Estimated by a model fitted to DFT

a Pnma TiB(101)/I4/mmm Cs<sub>2</sub>HgO<sub>2</sub>(110) stack was studied in ML-estimated r2SCAN+rVV10 (remark: this method failed a lab check: work of separation), where its separation work equals 3.5 J/m². Within ML-estimated r2SCAN+rVV10, a Pmmn Cu<sub>3</sub>Al(100)/Cmm2 V<sub>2</sub>MoO<sub>8</sub>(010) stack (remark: this method failed a lab check: work of separation) is found to have a separation work of 1.8 J/m².